{"compound": "amorphous Y0.6Tb0.4O1.5 on SiGe", "method": "ML-r2SCAN with hybrid band edges", "remark": "a learned potential made the glass; this method failed a lab check; 4f levels left out", "electron barrier [eV]": 1.9}